Estimates, from a fitted model

Columns: ML-estimated forbidden gap [eV]; ML-estimated high-frequency permittivity; ML-estimated Debye temperature [K]
S4SiSr2 is 3.87 4.57 274
CuInTe1.7S0.3 (I-42d, tetragonal) is 0.94 9.5 201
Ba12Cu2Sn3Rh4Se26 is 1.07 6.5 195
NaBa2S2 is 2.66 4.58 225
BaBe11.7O1.3 (Fm-3c, cubic) is 1.52 6.9 772
Cs2HfBr2Cl4 is 4.71 2.96 139
BeSiAs2 is 1.70 9.4 457
In0.16P0.84 is 0.96 11.0 305
CaIn4O7 is 3.57 3.98 405
NdZnO3 is 3.81 4.52 416
Li12Ta2MnC6O14 is 2.68 3.39 457
Cu2CdGeO4 is 1.54 4.77 309
Ga2Pb2O7 is 2.30 5.2 374
Ag4Mg(SiSe3)2 is 1.98 6.5 187
Li2Cd3(TeO3)4 is 4.01 3.84 248
Gd1.1Sc0.9Se3 is 1.20 8.6 244
K2TeBr1.5Cl4.5 is 2.31 3.74 162
Cd0.8Zn0.2Sn2As2 is 0.47 19.6 218
Cu2Sn0.25Ge0.75Te3 (Imm2, orthorhombic) is 0.44 14.6 214
ZnSb2Cl2N3 is 2.57 4.93 224
HgBiITe2 (C2/m, monoclinic) is 1.02 12.4 123
Al2Ti0.04Te0.96O5 is 4.60 3.38 495
K3AgS13 is 2.33 4.51 202
CsYRe3O8 is 0.83 6.0 391
Ge0.5TePb0.5 is 0.49 18.5 150
Y4Se3O4 is 1.86 7.1 317
KNaSn2Mo3O12 is 3.03 3.49 324
RbVMoClO5 is 1.65 3.32 252
K3In2Ni3N5 is 1.06 5.8 281
AgI2NbS4 is 1.53 6.3 159
Cs2Cu2S4Ti is 2.29 5.1 242
Sb13Te17Br3 is 0.52 34.3 167